non-crystalline P–B–O (18.3 at.% P, 14.4 at.% B and 67.3 at.% O) / ML-r2SCAN with HSE06's shift (remark: a learned potential made the glass; this method failed a lab check) / index of refraction (n) for 633 nm light 1.53
non-crystalline SbTeSe (atomic ratio Sb:Te:Se = 33:36:31) / ML-r2SCAN+rVV10 (remark: a learned potential made the glass) / average coordination number Z 3
SrLaCu₂Rh₅ (P4/mmm) / ML-DFT-r2SCAN / abs. cross section per particle volume (small sphere in water, 400–700 nm) 15 μm²/μm³
Nb₆RuZn (Pm3̄) / ML-DFT-r2SCAN / Pugh's ratio B/G 2.3
Y₃RhSi₃ (C2/m) / ML-DFT-r2SCAN / mean atomic volume 20 Å^3/atom
NiCaO₃ (Pbca) / ML-DFT-r2SCAN / polaron-renormalized electron effective mass 2.8 m_e
CsBC₃ClF₉ (P2₁3) / ML-DFT-r2SCAN / slope of E_g versus pressure 100 meV/GPa
C₇H₁₄CuN₄Se₂ (P2₁) / ML-r2SCAN+rVV10 shifted to the HSE06 gap / optical constant n at 589 nm 1.9
ScNaP7 (Ima2) / ML-r2SCAN+U shifted to the HSE06 gap / Abbe value 8
KMgF₃(110)/WS₂(0001) heterojunction / ML-r2SCAN+rVV10 with HSE06 band edges / conduction band discontinuity ΔE_c (positive if higher in KMgF₃) 3.3 eV
CaMg₆Si₂ (P4/mmm) / ML-DFT-r2SCAN / hyperbolic bandwidth 0.00 eV
Li₃IrIn₄ (P2₁) / ML-r2SCAN+rVV10 / absorptive part of the interband relative permittivity at 1.25 eV 30
BaAg₂SnF₈ (P2/m) / ML-DFT-r2SCAN / hole effective mass along c 11 m_e
Rb2Tl2PuTe4 (C2/m) / ML-r2SCAN+rVV10 / density of states effective mass for electrons 9 m_e
Nb₂Cu₃As₂W (Pma2) / ML-r2SCAN+rVV10 / density 10 g/cm3
Sc(0001) on LaScO₃(001) (orthorhombic perovskite structure) / ML-r2SCAN+rVV10 / interfacial distance 1.3 Å
YCuSn (P2₁3) / ML-DFT-r2SCAN / shear sound velocity 2.5 km/s
La4Pt2Ga5 (P2/m) / ML-DFT-r2SCAN / lowest principal unscreened plasma frequency 2.8 eV
CaHfGe₃O₉ (R3̄) / ML-r2SCANh / magnetic moment 0.00 μ_B/atom
Cd(0001) on YPO₄(100) (zircon structure) / ML-r2SCAN+rVV10 / interfacial distance 2.4 Å
CdGeO₂ (R3m) / ML-r2SCAN+rVV10 shifted to the HSE06 gap / optical constant n at 589 nm 2.4
Ta3Ni2Cu4 (C2/m) / ML-DFT-r2SCAN / R(633 nm) 54 %
SrGa₄Sb₂O₁₂ (I4/m) / ML-DFT-r2SCAN / elastic anisotropy (universal index) 9
Ti₄RhMg (P4/mmm) / ML-DFT-r2SCAN / elastic stiffness constant C13 91 GPa
Na₇Tl₁₃H₁₄Se₁₆S (I4/m) / ML-r2SCAN+rVV10 shifted to the HSE06 gap / ordinary refractive index at 589 nm 3.2
CaLa₃BiSb₇ (Pm) / ML-r2SCAN+rVV10 / elastic stiffness constant C66 37 GPa
Y8BeZn2Ge2Mo (P-1) / ML-DFT-r2SCAN / Weiss temperature 36 K
Gd5Lu15Sb4As16 (I4/m) / ML-r2SCAN+rVV10 / absorptive part of the interband relative permittivity at 2 eV 10
Sr2NiO3 (P42/mmc) / ML-r2SCAN shifted to the HSE06 gap / ordinary refractive index at 589 nm 2.1
TiAl(101) on PtSi(011) (MnP structure) / ML-r2SCAN+rVV10 (remark: this method failed a lab check) / work of adhesion W_ad (at most 2γ_metal) 3.0 J/m^2
K₂Na₂HfS₄ (C2/m) / ML-r2SCAN + spin-orbit coupling / conduction-band spin-splitting constant α 0.000 eV Å
VMnTa₂ (F4̄3m) / ML-DFT-r2SCAN / volume magnetization μ_0M 0.18 T